According to ML-HSE06 hybrid DFT, NbSi62As (R3m) has a predicted energy band gap of 0.80 eV.
At the ML-HSE06 hybrid DFT level, cubic Ga₂S₄Zn (Fd3̄m, cubic) shows a predicted energy band gap of 2.39 eV.
At the ML-HSE06 hybrid DFT level, monoclinic CrFeO₉Pd₂SbY (C2/c, monoclinic) shows a predicted energy band gap of 1.79 eV.
According to ML-HSE06 hybrid DFT, orthorhombic Cu₃N₃Nb₂S (Pca2₁, orthorhombic) has a predicted energy band gap of 0.08 eV.
At the ML-HSE06 hybrid DFT level, KTlCrO4 (P21/m) shows a predicted energy band gap of 3.67 eV.
According to ML-HSE06 hybrid DFT, rhombohedral FrNiO₄P (R3̄, rhombohedral) has a predicted energy band gap of 5.19 eV.
According to ML-HSE06 hybrid DFT, cubic Al₃CZr₃ (Fd3̄m, cubic) has a predicted energy band gap of 0.00 eV.
According to ML-HSEsol, Ir2Sn3O (P21) has a predicted energy band gap of 0.00 eV.
According to ML-GW (G₀W₀@r2SCAN), monoclinic CGa₂S (C2/m, monoclinic) has a predicted energy band gap of 2.41 eV.
According to ML-HSE06 hybrid DFT, triclinic C₁₆H₂₀FeN₁₄Mg₂ (P1̄, triclinic) has a predicted energy band gap of 5.10 eV.
According to ML-HSE06 hybrid DFT, orthorhombic Se₃SiTl₂ (Pnma, orthorhombic) has a predicted energy band gap of 1.78 eV.
At the ML-G0W0 with spin-orbit coupling level, triclinic Ag₄O₈RbS₂Y₅ (P1, triclinic) shows a predicted energy band gap of 2.83 eV.
According to ML-HSE06 hybrid DFT, MnHf7Zr8O32 (Fmm2) has a predicted energy band gap of 3.60 eV.
At the ML-HSE06 hybrid DFT level, Tb3Tm3UO12 (R3) (remark: 4f levels left out) shows a predicted energy band gap of 3.48 eV.
At the ML-GW (G₀W₀@HSE06) level, tetragonal Co₂Ge₂MoZr (P4̄m2, tetragonal) shows a predicted energy band gap of 0.67 eV.
According to ML-HSE06 hybrid DFT, monoclinic AuCdF₈H₂ (C2/m, monoclinic) has a predicted energy band gap of 3.06 eV.